ML-DFT (r2SCAN) predicts that a neutral Sc vacancy in HfScSi (P4/nmm) (Sc-rich) has a defect formation energy of 2.77 eV.
ML-hybrid DFT (HSE06) gives tin(IV) sulfate (Sn(SO4)2) (C2/c) a predicted band gap of 5.19 eV.
ML-DFT (r2SCAN) predicts that TiZr3 (P63/mmc) has a phonon-limited resistivity at 300 K of 50 μΩ cm.
ML-DFT (r2SCAN) gives TaNbRh2 (P4/mmm) an energy of formation of -0.50 eV/atom.
ML-r²SCAN+rVV10 predicts that Fr3HgH2I2Cl (Pmm2) has a hole mass of 2.24 m_e.
ML-r²SCAN, without spin-orbit coupling, over all directions predicts that Ac2Ge2O7 (Fd-3m) has a mean electron mass of 0.28 m_e.
ML-r²SCAN and r²SCAN+rVV10 predicts that LiTl3Cl6 (R3c) has an electronic permittivity of 3.88.
ML-r²SCAN+rVV10 with HSE06 band edges gives monolayer ZrNCl on Cu(111) (remark: this method failed a lab check) an electron barrier of 0.20 eV.
ML-DFT (r2SCAN) predicts that Sr2ZrSnO6 (Fm-3m) (temperature: 300) has a mean lattice thermal conductivity with one isotope of each element at 300 K by the Boltzmann equation in r2SCAN of 4.2 W/(m K).
ML-r²SCAN+rVV10 with HSE06 band edges gives Si3Ge(210) [diamond structure (310)] with a PtS(100) overlayer a valence offset (film less substrate) of -0.43 eV.
ML-DFT (r2SCAN) gives the Ti4P3/ZnTe(001) interface an interface energy of 0.90 J/m².
ML-r²SCAN+rVV10 gives the Li3HgC (110) surface (Pm-3m) a work function of 2.91 eV.
ML-r²SCAN+rVV10 predicts that a film of CuZn(110) on Mg2SiO4(100) (remark: this method failed a lab check) has a work of separation of 0.88 J/m².
ML-r²SCAN+rVV10 gives ScAlO3(100) on RbH(100) (remark: this method failed a lab check) a work of separation of 0.64 J/m².
ML-r²SCAN+rVV10 predicts that the NbIr5 (010) surface (P2/m) has a work function of 5.12 eV.
ML-HSE06+SOC gives the junction between AlxGa1−xP (x = 0.3125) and ZnSe on In0.375Ga0.625P(001) (remark: this method failed a lab check) an electron barrier from the first layer into the second of 0.07 eV.
ML-DFT (r2SCAN) gives Ti2RuO6 (P-31m) an energy of formation of -2.51 eV/atom.
an ML model of a dielectric-dependent hybrid+SOC predicts that β-AlGaO3/β-Al1.25Sc0.75O3 on β-Ga2O3(010) (remark: this method failed a lab check) has a hole barrier from the first layer into the second of 0.03 eV.
ML-DFT (r2SCAN) predicts that KTcF6 (R-3m) has a mean electron mass of 9.5 m_e.
ML-DFT (r2SCAN) gives Zn3Hg3Pd4RhAu (P-6m2) an energy of formation of -0.24 eV/atom.
ML-DFT (r2SCAN) predicts that the Li2MnTiO4 (110) surface (P4_122) (from the bulk band edges) has an ionization energy of 3.99 eV.
ML-DFT (r2SCAN) predicts that C13H16O (Cc) has a static permittivity of 3.63.
ML-DFT (r2SCAN) gives a-SiO2/a-HfO2 (P oxide layer) (remark: a learned potential made the glass; this method failed a lab check; the HfO2 is largely crystalline) a threshold shift of -0.478 V.
ML-DFT (r2SCAN) gives CaPr2Si2 (I4/mmm) a mean linear thermal expansion at 300 K of 11.1 ppm/K.